Machine-learning estimates for possibly hypothetical materials (not calculations)

SrY2Cu2Be4 (space group Cmmm, No. 65); ML-r2SCAN meta-GGA; shear modulus μ: 27.0 GPa
Y3Ti4V3N6 (space group Fm-3m, No. 225); ML-r2SCAN meta-GGA; shear modulus μ: 114 GPa
PtAuAsS2 (space group Cmc21, No. 36); ML-r2SCAN meta-GGA; shear modulus μ: 33.4 GPa
Y2TiPt4Ga3 (space group P-4m2, No. 115); ML-r2SCAN meta-GGA; shear modulus μ: 33.1 GPa
Li15Zn12Cr2N17 (space group I4/mmm, No. 139); ML-r2SCAN meta-GGA; shear modulus μ: 71 GPa
TiPtPd2Al4 (space group Amm2, No. 38); ML-r2SCAN meta-GGA; shear modulus μ: 62 GPa
Co5Sn2H3O3F17 (space group Pccm, No. 49); ML-r2SCAN+U; shear modulus μ: 32.1 GPa
VFe4CoSi2 (space group P1, No. 1); ML-r2SCAN meta-GGA; shear modulus μ: 105 GPa